Predictions of a model fitted to DFT for real and hypothetical materials (not simulated directly).

Task: estimate the ML-r²SCAN+rVV10 result for In(101) on RuO2(101) (rutile structure) (remark: this method failed a lab check).
Answer: work of separation 1.65 J/m²

Q: What does ML-r²SCAN+rVV10 give for a Bi(0001)/NaF(110) (rock salt structure) stack (remark: this method failed a lab check)?
A: The work of separation is 0.24 J/m².